These calculated values have been blurred a little, so none is exact

The first-neighbour pair formed by the Ta-on-Hf substitution and one H atom in an interstitial position in monoclinic HfO2 was studied in approximate HSE06, where its complex binding energy for total charge +2 equals -0.18 eV.